formula & symmetry & method & m*$_{DOS}$ (electrons) [m₀] \\
\hline
AgC$_{10}$As$_2$H$_6$I$_4$Cl$_2$ & P$\bar{1}$, triclinic & ML-r2SCAN+rVV10 & 3.2 \\
CsSc$_3$CCl$_6$ & C2/m, monoclinic & ML-r2SCAN+rVV10 & 3.6 \\
Ba$_7$CaIr$_2$O$_{12}$ & R32, rhombohedral & ML-DFT (r2SCAN) & 7.4 \\
K$_3$Rb$_3$Li$_2$S$_4$ & Immm, orthorhombic & ML-r2SCAN+rVV10 & 0.38 \\